Estimated by a model fitted to DFT

{"formula": "HfZrO4", "sg": "Pc", "case": "complex of one Al atom in place of a host Zr atom and an extra Na atom between lattice sites at nearest-neighbour separation, an ordered alloy", "xc": "ML-HSE06", "binding energy for Al_Zr(-1) + Na_i(+1) → Al_Zr–Na_i(0) [eV]": 0.85}
{"formula": "wurtzite AlN", "case": "substitutional Y on the Al site in the first coordination shell of substitutional Na on the Al site", "xc": "ML-estimated HSE06", "binding energy (positive if they attract) (Na_Al(+1) + Y_Al(+1) → Na_Al–Y_Al(+2)) [eV]": 0.17}
{"formula": "o-HfO2", "sg": "Pca21", "case": "Ag-on-Hf substitution immediately neighbouring an interstitial Cu atom", "xc": "surrogate HSE06", "charge-conserving binding energy for Ag_Hf(-2) + Cu_i(+2) → Ag_Hf–Cu_i(0) [eV]": 1.69}
{"formula": "beta-Si3N4", "sg": "P63/m", "case": "S_N-Zn_Si pair", "xc": "ML-estimated HSE06", "remark": "shallow levels aren't counted", "ε(-1/-3) referenced to the valence band edge [eV]": 5.71}
{"formula": "wurtzite ZnO", "case": "C_O with a neighbouring V_O in the -2 charge state", "xc": "ML-predicted r2SCAN", "kinetic barrier to long-range diffusion [eV]": 2.75}
{"formula": "α-quartz GeO2", "sg": "P3121", "case": "Ta_Ge-V_O complex", "xc": "estimated HSE06", "remark": "shallow levels aren't counted", "transition level above valence band (+1/0) [eV]": 4.43}
{"formula": "ZrO2", "sg": "P21/c", "case": "manganese migration by the interstitial mechanism, monoclinic, charge +4", "xc": "ML-predicted r2SCAN", "activation energy for migration [eV]": 2.49}
{"formula": "wurtzite GaN", "sg": "P63mc", "case": "Cl_N substitutional defect and one Ge atom in place of a host Ga atom side by side", "xc": "surrogate HSE06", "remark": "shallow levels aren't counted", "thermodynamic charge transition level (+3/+1) from the valence band [eV]": 2.09}